Machine-learning estimates for materials that may not exist.

crystal & symmetry & system & method & remark & result \\
\hline
hexagonal CaTaB$_4$ & P6/mmm & - & ML-r2SCAN & - & estimated bandgap 0.00 eV \\
amorphous As63Hf37 oxynitride with 50% N & - & - & ML-r2SCAN & a learned potential made the glass & dielectric constant κ (static) 17.1 \\
In0.6875Al0.3125P/GaAs0.4375Sb0.5625 on GaSb(001) & - & - & ML-HSE06+SOC & this method failed a lab check & conduction band offset ΔE$_c$ (positive if lower in In$_{0.6875}$Al$_{0.3125}$P) -0.28 eV \\
Mg$_{0.3125}$Zn$_{0.6875}$O/GaN interface grown on Al$_{0.1875}$Ga$_{0.8125}$N(0001) & - & - & ML-HSE06+SOC & this method failed a lab check & conduction band offset ΔE$_c$ (positive if lower in Mg$_{0.3125}$Zn$_{0.6875}$O) -0.08 eV \\
3C-SiC(110)–Sc$_5$Si$_3$ interface & - & - & ML-r2SCAN with HSE06 band edges & this method failed a lab check & n-type Schottky barrier 0.41 eV \\
amorphous Hf70Al30 oxynitride with 30% N & - & - & ML-r2SCAN & a learned potential made the glass & dielectric constant κ (static) 18.9 \\
VNbO4 & C2/m & (20-1) surface & ML-r2SCAN & - & surface energy per unit area 0.93 J/m² \\
InAs(001)–Ni$_2$In interface & - & - & ML-r2SCAN with HSE06 band edges & this method failed a lab check & n-type Schottky barrier -0.37 eV \\